A fitted model's guesses (not calculations).

| Formula | Space group | Case | Method | Remark | Result |
|---|---|---|---|---|---|
| Nb2FeZn2 | I4/mmm | - | ML-r2SCAN | - | formation enthalpy 0.0 eV/atom |
| lead zirconium sulfide PbZr₆S₈ | R3̄, no. 148 | (112̄0) slab | ML-RPBE | - | oxygen adsorption energy calculated with the RPBE functional -1.8 eV |
| LiZn(CO₃)(OH) | Pmn2₁, no. 31 | interstitial O | ML-r2SCAN with HSE06 band edges | further charges may be stable | ε(0/-) − E_v 2.8 eV |
| MgCd4Te5 | I-4m2 | Fe on Mg's site | ML-HSE06 | further charges may be stable | ε(+/0) − E_v 0.1 eV |
| stack of two FeCSO₃F₃ monolayers | - | - | ML-r2SCAN+rVV10 | this method failed a lab check | interlayer separation energy 0.20 J/m² |
| a-Sc₀.₇Si₀.₃O₁.₆₅/GaN stack | - | - | ML-r2SCAN with hybrid band edges | a learned potential made the glass; this method failed a lab check | electron injection barrier 2.5 eV |
| LuNbBi₂ intermetallic | P4/nmm, no. 129 | - | ML-r2SCAN+D4 | - | modulus of rigidity (G) 27 GPa |
| crystalline TaTiN₂/a-HfO₂ stack, with 7 O/nm² at the interface | - | - | ML-r2SCAN | a learned potential made the glass; this method failed a lab check | effective work function 5.2 eV |